cubic Al$_{2}$Ga$_{3}$Cu$_{3}$P$_{2}$Se$_{6}$ [I$\bar{4}$3m] / ML-r2SCAN+rVV10 / mass density: 4.88 g/cm³
monoclinic ordered Ca$_{2}$Ga$_{2}$InO$_{7}$ [Cm] / ML-hybrid DFT (HSE06) / mass density: 4.42 g/cm³